Surrogate-model predictions

1. Si (silicon), Fe<sub>i</sub>–N<sub>i</sub> pair: ML-estimated HSE (remark: shallow levels aren't counted) trap depth E<sub>c</sub> − E<sub>t</sub> (+/0) 0.59 eV
2. monoclinic hafnia, Li<sub>Hf</sub>–V<sub>O</sub> pair: ML-HSE (remark: shallow levels aren't counted) trap depth E<sub>c</sub> − E<sub>t</sub> (+/−) 4.37 eV